Estimated by a model fitted to DFT

formula & system & theory & binding energy of the neutral pair [eV] \\
\hline
θ-Al2O3 & Hf atom occupying an Al site paired with a Zr atom occupying an Al site & surrogate HSE06 & 1.22 \\